{"formula": "CsTcO4", "sg": "I41/a", "case": "(112) surface", "xc": "ML-r2SCAN", "ionization potential [eV]": 7.73}
{"formula": "Ra2AgF8", "sg": "Imm2", "xc": "ML-r2SCAN", "E_f [eV per atom]": -2.73}